Formula  Theory  Remark  W_sep (unrelaxed) [J/m2]
crystalline RhW/HfO2 interface  ML-r2SCAN meta-GGA  a learned potential made the glass  2.6
largely disordered OsPb/Al2O3 interface  ML-r2SCAN meta-GGA  a learned potential made the glass  0.4
largely disordered La3Cr/ZrO2 interface  ML-r2SCAN meta-GGA  a learned potential made the glass  4.2
crystalline Zn3HfC4/SiO2 interface  ML-r2SCAN meta-GGA  a learned potential made the glass  1.0
HfPt/Al2O3 interface  ML-r2SCAN meta-GGA  a learned potential made the glass  3.0
FeTi on amorphous HfO2 with 7 O/nm² between them  ML-r2SCAN meta-GGA  a learned potential made the glass  3.7
BaSb on amorphous Al2O3  ML-r2SCAN meta-GGA  a learned potential made the glass  1.4
Ir3V/SiO2 interface  ML-r2SCAN meta-GGA  a learned potential made the glass  0.9